Please note that all values here are machine-learned estimates of the indicated method's results, not actual calculations or measurements. Some random noise has been added.

The estimated DFT (r2SCAN) prediction for the interfacial segregation energy of an extra Pt atom between lattice sites at an interface site in the Re (hcp)/SiGe(001) stack (remark: an idealized interface) is -2.5 eV.
[estimated DFT (r2SCAN)] The segregation energy (minimum dopant energy over interface sites minus its energy within the semiconductor) for Sn occupying one Si site at the interface between a-La0.9Ga0.1O1.5 and SiGe(001) (remark: an idealized interface; a learned potential made the glass) is 0.04 eV.
The estimated DFT (r2SCAN) prediction for the best-site segregation energy (interface minus semiconductor interior) of an interstitial Nb atom at the interface between Mo and Ge(001) (remark: an idealized interface) is -2.9 eV.
Property: interface segregation energy (referenced to the dopant inside the semiconductor, negative if the best interface site attracts it); system: an extra vanadium atom between lattice sites at the Mo3Si (A15)/Si(111) interface (remark: an idealized interface); estimated DFT (r2SCAN) value: -2.1 eV.
In estimated DFT (r2SCAN), the segregation energy (final minus initial energy as the dopant leaves the semiconductor interior for the best interface site) associated with Cr at an interstitial site in the interfacial region of Mg/Ge(001) (remark: an idealized interface) is -2.3 eV.
The estimated DFT (r2SCAN) functional places the interface segregation energy (referenced to the dopant inside the semiconductor, negative if the best interface site attracts it) for substitutional As placed at the Fe3Si (D03)-on-Si(111) interface (remark: an idealized interface) at about -0.64 eV.
The estimated DFT (r2SCAN) interfacial segregation energy for Ru at an interstitial site at the junction of Hf5Si3 and Ge(111) (remark: an idealized interface) is about -2.6 eV.
In the estimated DFT (r2SCAN) description of K on SiGe(110) with one B atom in place of a host Si atom at the interface (remark: an idealized interface), the segregation energy is -0.95 eV.
The bulk-to-interface transfer energy (dopant energy at the best interface site minus that in the semiconductor) for the Zn_Si substitutional defect at the interface that Si(110) forms with ScRh3 (remark: an idealized interface), according to estimated DFT (r2SCAN), is -1.8 eV.
The estimated DFT (r2SCAN) result for the segregation energy (final minus initial energy as the dopant leaves the semiconductor interior for the best interface site) of the Cu_i defect at an interface site in the Au (fcc)/Si(111) stack (remark: an idealized interface) is about -1.2 eV.
Estimated DFT (r2SCAN) segregation energy (best interface site versus semiconductor bulk, negative values favour pile-up) for the B_Si substitutional defect at the plane of contact between IrSi and SiGe(110) (remark: an idealized interface): -0.28 eV.
The entry for the PdGe (MnP type)/Si(111) interface with the H interstitial (remark: an idealized interface) records the estimated DFT (r2SCAN) best-site segregation energy (interface minus semiconductor interior) as -1.0 eV.
Estimated DFT (r2SCAN) predicts the dopant segregation energy (best interface site relative to the semiconductor interior, negative if the interface is preferred) for the Se_Si substitutional defect sitting between the Zr5Te4 film and the Si(110) surface (remark: an idealized interface) to be -2.6 eV.
If estimated DFT (r2SCAN) is used for the Pt/Si(110) heterointerface hosting the Bi_Si substitutional defect (remark: an idealized interface), the resulting segregation energy (final minus initial energy as the dopant leaves the semiconductor interior for the best interface site) is -1.75 eV.
